Estimates, from a fitted model

Columns: ML-estimated band gap [eV]; ML-estimated formation enthalpy [eV/atom]; ML-estimated shear modulus [gigapascals]
In0.05Ga0.9Sb0.95P0.1 = 0.72 -0.22 32.8
Ba2CrReO6 (barium chromium rhenium oxide) = 0.28 -2.6 80
Cu7SiSe5O = 1.4 -0.39 24.1
Ag2Ge7Ir2S19 = 2.0 -0.42 21.2
FeBiSe2IBr2 = 1.3 -0.47 9.4
K3P2AsS11 = 2.6 -0.67 8.0
NaTaS2O7 = 4.2 -2.0 23.0
GaN0.95As0.05 = 2.8 -0.68 112
Ta3Br8 (tantalum bromide) = 0.72 -1.0 12.6
Ba3Ho2(AsSe4)4 = 1.6 -1.0 14.7
Ba3V3ClO10 = 3.0 -2.9 23.1
In2Al0.04Ge0.96Te3 = 0.70 -0.32 14.7
KYbO2 = 4.5 -3.0 49.0
SrFeSeO = 1.5 -1.9 29.2
Al0.64In0.117Tl0.013Ga0.23N = 4.1 -1.2 108
Cu1.17Ag0.83ZnSnS4 = 1.5 -0.55 24.8
ScTeS3 = 1.5 -1.1 21.0
Bi0.94Cr0.06BrO = 2.3 -1.2 20.7
Ba1.812H2.618Cl0.96F0.04 = 3.1 -1.3 19.0
Ag2PdS3 (silver palladium sulfide) = 1.0 -0.19 15.0
RbTaMoO6 (rubidium tantalum molybdenum oxide) = 3.3 -2.5 41.3
Mg2GeS4 = 3.2 -1.2 29.9
Ba0.9Ca0.1Se2 (barium calcium selenide) = 1.8 -1.6 15.7
Cd3As1.4P0.6 = 0.18 -0.16 21.8